Crystal & Space group & Case & Theory & Percentage contribution of tunneling to thermal conductivity \\
\hline
SrErF4 & I4/mcm & calculated at 300 K & ML-r²SCAN+U & 9 \\
Mg8Po7Te & P-1 & calculated at 300 K & ML-r²SCAN+rVV10 & 4 \\
Rb2GdF5 & Pnma & calculated at 300 K & ML-r2SCAN meta-GGA & 31 \\
Ag2SnGeS4 & Pmn2_1 & calculated at 300 K & ML-r2SCAN meta-GGA & 19 \\
GaTaO4 (gallium tantalate) & P2/c & calculated at 300 K & ML-r2SCAN meta-GGA & 5 \\
Ba2Ca4Zn3N6 & Ibam & calculated at 300 K & ML-r²SCAN+rVV10 & 13 \\
CaCe2O4 & Pnma & calculated at 300 K & ML-r²SCAN+U & 23 \\
Ag2In2S3Se & C2 & calculated at 300 K & ML-r²SCAN+rVV10 & 22 \\
Na2Sr2UO2S4 & P-1 & calculated at 300 K & ML-r2SCAN meta-GGA & 22 \\
Ca3ZrGeTeO10 & P-4 & calculated at 300 K & ML-r2SCAN meta-GGA & 24 \\
BaSi2O5 (barium disilicate) & Cmce & calculated at 300 K & ML-r2SCAN meta-GGA & 6 \\
MgBe2P2 & P-3m1 & at 300 K & ML-r2SCAN meta-GGA & 2 \\
CaGa2Se2S2 & R-3m & calculated at 300 K & ML-r²SCAN+rVV10 & 1 \\
Li3BaP2 & C2/m & calculated at 300 K & ML-r2SCAN meta-GGA & 11 \\
A-site-ordered perovskite EuCu3Fe4O12 & - & calculated at 300 K & ML-r²SCAN+U & 7 \\
Fe(SO4)Cl & P-1 & calculated at 300 K & ML-r2SCAN meta-GGA & 12 \\
CaLuIO6 & P-31c & calculated at 300 K & ML-r2SCAN meta-GGA & 4 \\
Mg4NiSb2Cl2O17 & P-1 & calculated at 300 K & ML-r2SCAN meta-GGA & 6 \\
SnI2 & R-3m & at 300 K & ML-r²SCAN+rVV10 & 11 \\
YZnPO & R-3m & calculated at 300 K & ML-r2SCAN meta-GGA & 2 \\
KSrCaYTe4 & R3m & calculated at 300 K & ML-r²SCAN+rVV10 & 3 \\
ScCu2Ag3F18 & P-1 & calculated at 300 K & ML-r2SCAN meta-GGA & 20 \\
Cd2MoO4(TeO3) & P2_1 & calculated at 300 K & ML-r2SCAN meta-GGA & 32 \\
CuGeTeO6 & C2/c & calculated at 300 K & ML-r2SCAN meta-GGA & 4 \\